Compound & Method & Remark & Result \\
\hline
In$_{0.75}$Al$_{0.1875}$Ga$_{0.0625}$As/ZnS$_{1-x}$Te$_{x}$ (x = 0.75) heterojunction on InAs(001) & ML-HSE06+SOC & this method failed a lab check & hole barrier from the first layer into the second 0.10 eV \\
vanadium(110) coating on calcium molybdate (001) & ML-r²SCAN+rVV10 & this method failed a lab check & work of separation 2.80 J/m² \\